# ML estimates for known or invented materials

| Compound | Space group | System | Theory | Remark | VBM depth below vacuum [eV] |
|---|---|---|---|---|---|
| O6OsRhSr | P312 | (11-22) facet, from the bulk band edges | ML-DFT (r2SCAN) | - | 5.48 |
| BeCdSe10Sn8 | P2 | (101) facet, from the bulk band edges | ML-r²SCAN+rVV10 | - | 4.93 |
| Be2(BO3)F | R32 | (10-11) surface, from the bulk band edges | ML-hybrid DFT (HSE06) | - | 10.16 |
| BeC2Ga2 | Pmmn | (231) facet, from the bulk band edges | ML-DFT (r2SCAN) | - | 4.38 |
| InN3W | P21/m | (10-1) facet, from the bulk band edges | ML-hybrid DFT (HSE06) | - | 6.08 |
| Al2GeSe | I-42d | (001) facet, from the bulk band edges | ML-DFT (r2SCAN) | - | 5.58 |
| GdNdO4 | C2/c | (021) surface, from the bulk band edges | ML-hybrid DFT (HSE06) | 4f levels left out | 6.36 |
| As3GaIn2 | I-4m2 | (116) facet, from the bulk band edges | ML-hybrid DFT (HSE06) | - | 5.16 |
| Ca2IrO5 | Pnma | (001) facet, from the bulk band edges | ML-hybrid DFT (HSE06) | - | 5.14 |
| AlO6Sc3 | P-1 | (001) facet, from the bulk band edges | ML-hybrid DFT (HSE06) | - | 7.20 |
| CuO2Y | R-3m | (01-15) facet, from the bulk band edges | ML-DFT (r2SCAN) | - | 4.70 |
| ordered Sn0.5Si0.5F3 | Fm-3m | (111) facet, from the bulk band edges | ML-DFT (r2SCAN) | - | 7.61 |
| Al2S6Sr3 | C2/c | (010) facet, from the bulk band edges | ML-hybrid DFT (HSE06) | - | 4.52 |
| Gd(NO3)(OLi)2 | P21 | (110) surface, from the bulk band edges | ML-hybrid DFT (HSE06) | - | 7.19 |
| Ag4Cu2GeHgS6 | P-1 | (10-3) facet, from the bulk band edges | ML-DFT (r2SCAN) | - | 5.46 |
| Bi2OSr4 | I4/mmm | (103) facet, from the bulk band edges | ML-r²SCAN+rVV10 | - | 2.14 |
| CrS4Y2 | Pca21 | (100) facet, from the bulk band edges | ML-hybrid DFT (HSE06) | - | 5.32 |
| LaY3Ti4O12 | Pm | (110) surface, from the bulk band edges | ML-hybrid DFT (HSE06) | - | 3.22 |
| AsCoGeO6 | C2/c | (10-2) facet, from the bulk band edges | ML-DFT (r2SCAN) | - | 7.71 |
| LiCa2C3H | P4/mbm | (201) facet, from the bulk band edges | ML-DFT (r2SCAN) | - | 3.13 |
| O3Sb2 | Pnma | (100) facet, from the bulk band edges | ML-r²SCAN+rVV10 | - | 5.42 |
| B2O4Zn | I-42d | (102) facet, from the bulk band edges | ML-hybrid DFT (HSE06) | - | 8.70 |
| InLaSSrTe2 | Cmcm | (011) facet, from the bulk band edges | ML-hybrid DFT (HSE06) | - | 5.10 |
| La2CoGaO6 | R3m | (01-12) surface, from the bulk band edges | ML-hybrid DFT (HSE06) | - | 6.24 |